{"compound": "NbGa3 on InAlAs2(001)", "method": "ML-r2SCAN meta-GGA", "interface energy [J/m²]": 1.06}
{"compound": "triclinic C15H18N2O4", "space_group": "P-1", "system": "(010) slab", "method": "an ML model of the study of adsorption in HSE06 (starting from r²SCAN's structures)", "adsorption energy of OH by HSE06 [eV]": 1.54}
{"compound": "Ru(0001) on V2O5(001) (shcherbinaite structure)", "method": "ML-r²SCAN+rVV10 with HSE06 band edges", "electron barrier [eV]": 0.48}
{"compound": "orthorhombic Pd2CrSi3", "space_group": "Pmc21", "method": "ML-r2SCAN meta-GGA", "plasma frequency [eV]": 3.01}
{"compound": "tetragonal RhPdCo4Zn11", "space_group": "P4/mmm", "method": "ML-r2SCAN meta-GGA", "plasma frequency [eV]": 3.96}
{"compound": "ZrAl3(101) (I4/mmm)/MgCu2(100) (Fd-3m) interface", "method": "ML-r²SCAN+rVV10", "remark": "this method failed a lab check", "work of separation [J/m²]": 3.00}
{"compound": "AlYOx glass (Al:Y = 81:19)", "method": "ML-r²SCAN with HSE06's shift", "remark": "a learned potential made the glass; this method failed a lab check", "predicted Tauc gap [eV]": 5.81}
{"compound": "amorphous Si–La–Ta–O (25.6 at.% Si, 6.8 at.% La, 1.7 at.% Ta and 65.8 at.% O)", "method": "ML-r2SCAN meta-GGA", "remark": "a learned potential made the glass", "formation energy [eV/atom]": -3.07}